Output of a DFT surrogate for known or invented materials (not calculations)

Formula; Symmetry; System; Theory; Remark; (+/0) donor level below the conduction band [eV]
Sr3AlP3; Cmce; Sn substituting for Al; ML-r2SCAN+rVV10 with HSE06 band edges; further charges may be stable; 0.13
ordered Li0.5Na0.5O; P2_1/c; Fe substituting for Li; ML-HSE06; further charges may be stable; 1.93
LiBaAs; P-6m2; Fe substituting for Li; ML-r2SCAN+rVV10 with HSE06 band edges; further charges may be stable; 0.15
magnesium ditelluride (MgTe2); Pa-3; F substituting for Te; ML-HSE06; further charges may be stable; 1.71
Ac2AlN3; Cmc2_1; C substituting for N; ML-r2SCAN with HSE06 band edges; further charges may be stable; 1.78
barium disulfide (BaS2); C2/c; F substituting for S; ML-r2SCAN+rVV10 with HSE06 band edges; further charges may be stable; 1.71
BaTlInO4; Pnma; Ba on the In site; ML-HSE06; further charges may be stable; 1.52
BiSb3Se6; Cm; Se on the Bi site; ML-r2SCAN+rVV10 with HSE06 band edges; further charges may be stable; 0.45
C32H28F6N8O4Zn; P-1; S substituting for F; ML-r2SCAN+rVV10 with HSE06 band edges; further charges may be stable; 3.73
Ca2(Se2O5)(SeO3); P-1; F substituting for O; ML-r2SCAN with HSE06 band edges; further charges may be stable; 2.41
Al4SiO8; C2/m; Cr substituting for Al; ML-HSE06; further charges may be stable; 5.41
ordered Sr2Mg0.25Zn0.75IrO5; P1; Zn monovacancy; ML-DD-RSH-CAM; further charges may be stable; 1.92